## BaHf14In5Rh2 (space group P4/mmm)
ML-DFT-r2SCAN results
ΔHf: -0.32 eV atom⁻¹

## SiO2 (100) (I-42d)/trigonal Ac2O3 (0001) interface
ML-r²SCAN+rVV10 with HSE06 band edges results
barrier height for holes going from SiO2 to Ac2O3: -2.51 eV

## Sc4Pd2In5 (space group Pbam)
ML-DFT-r2SCAN results
ΔHf: -0.67 eV atom⁻¹

## Ta2WMo2O14 (space group R-3m, no. 166)
ML-r²SCAN+rVV10 results
shear modulus of elasticity: 35.6 GPa